Predictions of a model fitted to DFT for materials that may not exist

Formula, Symmetry, Theory, Result
Ba₃ZnCr₄Co₂O₁₂, "Pmc2₁, orthorhombic", ML-r²SCAN+U, estimated band-gap energy 1.84 eV
Ca₃AsI₃, "I4₁32, cubic", ML-r²SCAN+rVV10, bulk modulus B0 26.5 GPa